ML-r2SCAN+rVV10 with HSE06 band edges gives W(110) on top of SnO₂(100) an electron barrier of -0.46 eV. ML-r2SCAN+rVV10 with HSE06 band edges gives Re(0001) on BaO-ended BaZrO3(001) (cubic perovskite structure) an electron barrier of 1.52 eV. ML-r2SCAN+rVV10 with HSE06 band edges predicts that CuZn(110) on LiF(110) (rock salt structure) has an electron barrier of 5.93 eV. ML-r2SCAN+rVV10 with HSE06 band edges gives K(110) on CaWO4(112) (scheelite structure) an electron barrier of 0.37 eV.